A fitted model's guesses

CrNiPd$_{2}$ in P4/mmm by ML-DFT-r2SCAN → reflectance at a wavelength of 450 nm 57 %
Ba3Ga2O6 in I4/mmm by ML-DFT-r2SCAN → vibrational free energy F$_{vib}$ at T = 600 K -97 meV atom⁻¹